Machine-learning estimates, not calculations

[estimated r2SCAN+rVV10] Ba(110) on BaO-ended BaTiO3(001) (cubic perovskite structure) (remark: this method failed a lab check: a work of adhesion's change between two substrates): work of separation = 0.42 J/m2
[estimated r2SCAN+rVV10] Fm-3m Ag(100) on Pnma CoB(001): work of separation = 2.55 J/m2
[estimated r2SCAN+rVV10] SiS2 (010)/Cu2ZnSnS4 (001) interface: work of separation = 0.4 J/m2
[estimated r2SCAN+rVV10] SrAg5 (0001)/SrIn2P2 (0001) interface (remark: this method failed a lab check: work of separation): work of separation = 1.88 J/m2
[estimated r2SCAN+rVV10] Sb (0001)/Hf5Te4 (110) interface: work of separation = 0.55 J/m2
[estimated r2SCAN+rVV10] Ni (100)/VB (001) interface: work of separation = 5.04 J/m2
[estimated r2SCAN+rVV10] NiSi2 (111)/HfTe2 (0001) interface: work of separation = 0.53 J/m2
[estimated r2SCAN+rVV10] HfB2 (10-11)/HoS (100) interface: work of separation = 1.75 J/m2
[estimated r2SCAN+rVV10] Co2Si (100)/TiSi2 (010) (Cmcm) interface: work of separation = 5.6 J/m2
[estimated r2SCAN+rVV10] CaBr2 (110)/Nd2O2S (0001) interface: work of separation = 0.36 J/m2
[estimated r2SCAN+rVV10] Fd-3m YPt2(110) on Fd-3m TiW(100) [bcc (100)]: work of separation = 4.28 J/m2
[estimated r2SCAN+rVV10] Sb(0001) on WSi-ended W5Si3(110) (W5Si3 structure) (remark: this method has passed no lab check, and failed one on pairs that react): work of separation = 2.21 J/m2